Ga4ZnNi (space group P4/mcc) | ML-DFT-r2SCAN | K0 92 GPa
YGe2 (space group Cmcm) | ML-r2SCAN, quasi-harmonic to first order | average linear CTE at 300 K (r2SCAN) 14.6 ppm/°C
SnZrMn2O6 (space group R3) | ML-r2SCAN+U (remark: without LO-TO splitting) | highest-frequency Γ mode without LO–TO splitting 693 cm⁻¹
AlInZnO4 (space group R3m) | ML-DFT-r2SCAN | static dielectric constant κ 9.7
C5H10Cl2O (space group Cc) | ML-r2SCAN+rVV10 | K0 10.5 GPa
Ni31Li2O32 (space group R-3m) | ML-r2SCAN+U | electron effective mass 1.42 m0
Na6CdCl8 (space group Fm-3m), Pt on Cd's site | ML-r2SCAN with HSE06 band edges (remark: further charges may be stable) | (−1/0) thermodynamic transition level above the valence band edge 4.63 eV
CuSr12Si16Bi3 (space group Cm) | ML-DFT-HSE06 | predicted energy gap 0.13 eV
bilayer CaCl2(H2O)2 | ML-r2SCAN+rVV10 (remark: this method failed a lab check) | energy per unit area required to separate the layers 0.410 J/m²
AlSi3N5 (space group Pna2_1) | ML-DFT-r2SCAN | electronic dielectric permittivity εel (r2SCAN meta-GGA) 4.04
CaTi gate on amorphous SiO2 | ML-DFT-r2SCAN (remark: a learned potential made the glass) | unrelaxed interfacial separation energy per unit area 2.92 J/m²
monolayer PdS2 on RhTe2 | ML-r2SCAN+rVV10 | unrelaxed separation energy per unit area 0.32 J/m²
CuPd(110) on B2O3(01−11) (trigonal boria structure) | ML-r2SCAN+rVV10 with HSE06 band edges | n-type Schottky barrier height 3.50 eV
platinum monogermanide (space group P6_3/mmc) | ML-DFT-r2SCAN | predicted energy gap 0.00 eV
Fm-3m NbN(100) on Pm-3m TiIr3(110) | ML-r2SCAN+rVV10 (remark: this method failed a lab check) | work per unit area to separate the interface into two free surfaces 3.63 J/m²
BiAu2Cs4P (space group P2/c), Au_Bi + Bi_Au antisite pair, charge: 0 | ML-r2SCAN+rVV10 | total energy change on exchanging the positions of two nearby atoms 0.69 eV
In2Cu2Te3S (space group C2), (010) facet, from the bulk band edges | ML-DFT-HSE06 | ionisation energy 5.28 eV
scheelite-type ZrGeO4(001) deposited on fcc Au(110) | ML-r2SCAN+rVV10 (remark: this method failed a lab check) | work per unit area to separate the interface into two free surfaces 0.77 J/m²
Al3Mg gate on amorphous SiO2 | ML-DFT-r2SCAN (remark: a learned potential made the glass) | unrelaxed interfacial separation energy per unit area 1.15 J/m²
HfTiN (space group Cmmm), (001) surface | ML-RPBE | ΔE_ads(OH) at the RPBE level -2.34 eV
PdCo4 (space group I4/m) | ML-DFT-r2SCAN | bulk resistivity at room temperature 3.30 uOhm cm
GaScYSbO7 (space group P-3) | ML-DFT-r2SCAN | shear elastic modulus 77 GPa
Te0.51Ti0.49O2 glass | ML-r2SCAN+rVV10 (remark: a learned potential made the glass) | formation energy -2.14 eV atom⁻¹
CaBiO2(OH) (space group P21/c), (10-2) surface | ML-DFT-r2SCAN | ionisation energy 4.95 eV